Properties predicted by machine learning for possibly hypothetical materials (not calculations)

Within ML-r2SCAN with HSE06 band edges, a Zr_Lu center in monoclinic Lu2CrO6 (space group P2/c, #13) (in the growth that favours it most) (remark: further charges may be stable) is found to have a defect formation enthalpy with the Fermi energy at midgap of -0.51 eV. chalcopyrite MgGeSb2 was studied in ML-DD-r2SCANH with spin-orbit coupling, where its estimated energy gap equals 0.90 eV. LaPt2(110) deposited on Si4C(010) [Cm] was studied in ML-r2SCAN+rVV10 (remark: this method failed a lab check), where its work of separation (WoS) equals 3.07 J m⁻². TbN(100) with a Nd(0001) overlayer was studied in ML-r2SCAN+rVV10 with HSE06 band edges (remark: this method failed a lab check; 4f levels left out), where its E_c − E_F at the interface equals -0.34 eV.